Surrogate-model predictions

Crystal	Symmetry	System	Method	Result
2H-MoS2	P63/mmc	F on S's site next to Li on Mo's site	ML-predicted hybrid DFT (HSE06)	binding energy of the complex for neutral pair from neutral constituents (isolated defects minus complex) 2.37 eV
diamond-cubic Si	Fd-3m, No. 227	interstitial carbon (C_i) diffusion, +2 charge state	ML-hybrid DFT (HSE06)	migration barrier 0.92 eV